Estimates, from a fitted model

Columns: ML-estimated out-of-plane lattice constant [Å]; ML-estimated formation enthalpy [eV/atom]
hexagonal CaFe₅ [P6/mmm]: 4.23, 0.04
SrLa2CoO5 [I4/mcm]: 9.9, -3.0
hexagonal Ba₆Eu(BrF₆)₂ [P6̄]: 6.6, -4.0
H2HgC4N4 [R-3c]: 10.2, 0.41
hexagonal Ba₀.₉Sr₀.₁AgP [P6₃/mmc]: 10.6, -0.8
hexagonal YbGaSi [P6₃/mmc]: 7.6, -0.60
tetragonal Si₄CoAsB₂ [I4/mcm]: 10.5, -0.25
tetragonal Ba₂NiSi₂O₇ [P4̄2₁m]: 5.2, -3.0
hexagonal Zn₂P₇Rh₁₂ [P6̄]: 3.70, -0.71
tetragonal B₂NdSiRh₂ [I4/mmm]: 9.3, -0.77
trigonal Ca₄SrTa₄O₁₅ [P3̄m1]: 12.9, -3.3
MgLa5Bi3 [P63/mcm]: 7.4, -0.9
trigonal CF₂Sm₂ [P3̄m1]: 7.6, -2.6
KMnC6Au3N6 [P312]: 8.4, 0.19
tetragonal NdOI [P4/nmm]: 9.3, -3.0
trigonal Fe₀.₃₃V₀.₈Nb₀.₂Se₂ [P3̄m1]: 9.5, -0.8
CsCd4Sb3 [P4/mmm]: 10.4, -0.24
tetragonal AgSrCrF₆ [P4₂/mnm]: 9.2, -3.0
BMnGe [P4/nmm]: 5.2, -0.20
rhombohedral Ca₁₄Al₈Ge₃ [R3̄]: 16.6, -0.45
hexagonal CoNbSi [P6̄2m]: 3.62, -0.69
hexagonal La₃NiGe₀.₈Sn₀.₂S₇ [P6₃]: 6.2, -1.8
rhombohedral Cs₂TeH₆CrO₁₀ [R3]: 11.3, -1.4
tetragonal Ga₃SmTe [I4/mmm]: 15.5, -0.71
tetragonal Y₂SbO₂ [I4/mmm]: 13.6, -2.9
trigonal Sr(BaH)₂ [P3̄m1]: 9.9, -0.39
hexagonal Ca₅Ge₁₂Ir₁₉ [P6̄2m]: 4.08, -0.51
rhombohedral Cs₄HgAs₂ [R3̄m]: 30.0, -0.55
hexagonal K₂TeMo₃S₁₂ [P6₃]: 10.4, -0.67
tetragonal W₃₁Ge₂₀ [I4/mcm]: 5.4, 0.03
hexagonal Re₀.₉₄Fe₀.₀₆ [P6₃/mmc]: 7.1, -0.04
tetragonal PrTePO [P4/nmm]: 12.8, -2.0